Surrogate-model predictions for materials that may not exist (not calculations)

Formula  Space group  System  Functional  Remark  Result
In0.5Al0.5As0.9375Sb0.0625/In0.875Al0.125P on InP(110)  -  -  ML-HSE06 + spin-orbit coupling  this method failed a lab check  valence band lineup (In0.5Al0.5As0.9375Sb0.0625 measured from In0.875Al0.125P) 0.3 eV
Cr3ZrHf2Li3Se12  P2/m  T/K = 300  ML-r2SCAN+rVV10  -  κ_lat without phonon-isotope scattering 3.1 W m⁻¹ K⁻¹
Fd-3m ZnAl2O4(111) on Fm-3m SrO(100)  -  -  ML-r2SCAN+rVV10 with HSE06 band edges  -  valence band lineup (ZnAl2O4 measured from SrO) -0.7 eV
Pd3Sn on a 4H-SiC (0001) substrate  -  -  ML-r2SCAN with HSE06 band edges  this method failed a lab check  Schottky barrier to the conduction band 1.5 eV
calcium hafnium tin nitride Ca2HfSnN4  R-3m  (01-18) surface  ML-r2SCAN+rVV10  -  ionization potential 3.8 eV
BaCaSiO4  P212121  (012) surface, from the bulk band edges  ML-HSE06  -  ionization potential 6.2 eV
yttrium telluride YTe4  P4/mcc  (100) surface  ML-r2SCAN+rVV10  -  surface formation energy 0.3 J/m^2
interface of SrSn0.5Ge0.5O3 with Ba0.5Sr0.5HfO3, coherently strained to (001)-oriented NdScO3  -  -  an ML model of a dielectric-dependent hybrid + spin-orbit coupling  this method failed a lab check  conduction band lineup (Ba0.5Sr0.5HfO3 measured from SrSn0.5Ge0.5O3) 2.6 eV
Ir  Fm-3m  dilute Rh solute  ML-r²SCAN  -  E_sol relative to the pure solute element -0.1 eV
corundum-type Ga2O3 (01−12) with an Os (0001) overlayer  -  -  ML-r2SCAN+rVV10 with HSE06 band edges  -  Schottky barrier to the conduction band 1.5 eV
lead selenide(100)  Pnnm  -  ML-r²SCAN  -  ionization potential 4.7 eV
interface of AlGaN (Al content 81.25%) with InAlN (In content 12.5%), coherently strained to (10−10)-oriented In0.125Al0.875N  -  -  ML-HSE06 + spin-orbit coupling  this method failed a lab check  valence band lineup (Al0.8125Ga0.1875N measured from In0.125Al0.875N) -0.1 eV